Estimated by a model fitted to DFT

## Ti₆O(0001) [P3̄1c]/Cu(100) [Fm3̄m]
ML-r²SCAN+rVV10 results
work of interfacial separation: 4.31 J/m²

## P63/mmc Zr(10-10) on I41/a CaMoO4(101)
ML-r²SCAN+rVV10 results
remark: this method failed a lab check: work of separation
work of interfacial separation: 1.95 J/m²

## CuZn(110) on WO3(−101) (monoclinic tungsten trioxide structure)
ML-r²SCAN+rVV10 results
remark: this method failed a lab check: a work of adhesion's change between two substrates
work of separation (WoS): 0.83 J/m²

## Nb₄N₅(100) [I4/m]/TbN(100) [Fm3̄m]
ML-r²SCAN+rVV10 results
remark: this method failed a lab check: work of separation
work of interfacial separation: 2.34 J/m²

## I4/mmm MoSi2(101) on P-3m1 Ge2As2Te5(0001)
ML-r²SCAN+rVV10 results
remark: this method failed a lab check: work of separation
work of interfacial separation: 1.08 J/m²

## Mg-ended aluminium diboride-type MgB₂(0001) covered by Fe(110)
ML-r²SCAN+rVV10 results
remark: this method has passed no lab check, and failed one on pairs that react
work of separation (WoS): 3.11 J/m²

## PtAs₂(110) [Pa3̄]/BaZnF₄(010) [Cmc2₁]
ML-r²SCAN+rVV10 results
work of interfacial separation: 0.46 J/m²

## Pd(111) [Fm3̄m]/BaS₃(101) [P4̄2₁m]
ML-r²SCAN+rVV10 results
remark: this method failed a lab check: work of separation
work of interfacial separation: 1.5 J/m²

## WC-ended ζ-Fe2N-type W₂C(110) covered by Nb(110)
ML-r²SCAN+rVV10 results
remark: this method has passed no lab check, and failed one on pairs that react
work of separation (WoS): 4.92 J/m²

## CrB(010) [Cmcm]/TaSe₃(001) [P2₁/m]
ML-r²SCAN+rVV10 results
work of interfacial separation: 2.19 J/m²

## Pt(100) [Fm3̄m]/NdBO₃(101) [Pnma]
ML-r²SCAN+rVV10 results
remark: this method failed a lab check: work of separation
work of interfacial separation: 1.06 J/m²

## HfRu(111) [Pm3̄m]/K(100) [Im3̄m]
ML-r²SCAN+rVV10 results
work of interfacial separation: 1.19 J/m²

## Mo₂N(001) [I4₁/amd]/ZrOS(100) [P2₁3]
ML-r²SCAN+rVV10 results
remark: this method failed a lab check: work of separation
work of interfacial separation: 1.93 J/m²

## Nb₃Pt(110) [Pm3̄n]/TiB₂(101̄2) [P6/mmm]
ML-r²SCAN+rVV10 results
work of interfacial separation: 5.01 J/m²

## MoN(101̄0) [P6₃mc]/Co₃O₄(100) [Fd3̄m]
ML-r²SCAN+rVV10 results
remark: this method failed a lab check: work of separation
work of interfacial separation: 3.51 J/m²

## Fm-3m Co2FeAl(111) on P63/mmc CaIn2P2(0001)
ML-r²SCAN+rVV10 results
remark: this method failed a lab check: work of separation
work of interfacial separation: 3.45 J/m²

## Pm-3m SrMg(110) on P63/mmc Mg(0001)
ML-r²SCAN+rVV10 results
work of interfacial separation: 1.18 J/m²

## CaSe(100) [Fm3̄m]/BAs(100) [F4̄3m]
ML-r²SCAN+rVV10 results
work of interfacial separation: 0.27 J/m²

## ThIr₅(112̄1) [P6/mmm]/Co(101̄1) [P6₃/mmc]
ML-r²SCAN+rVV10 results
work of interfacial separation: 4.13 J/m²

## Ta(100) [Im3̄m]/Zr₂InN(0001) [P6₃/mmc]
ML-r²SCAN+rVV10 results
work of interfacial separation: 3.56 J/m²

## P6/mmm SrPd5(10-10) on R-3c LaAlO3(10-14)
ML-r²SCAN+rVV10 results
remark: this method failed a lab check: work of separation
work of interfacial separation: 1.39 J/m²

## LuVO₄(100) [I4₁/amd]/Ba₂ZnN₂(101) [I4/mmm]
ML-r²SCAN+rVV10 results
work of interfacial separation: 0.57 J/m²

## Cu₂S(102) [P4₃2₁2]/YOF(011̄2) [R3̄m]
ML-r²SCAN+rVV10 results
work of interfacial separation: 0.72 J/m²

## Fm-3m Ac(100) on P-3m1 ZrTe2(0001)
ML-r²SCAN+rVV10 results
work of interfacial separation: 1.61 J/m²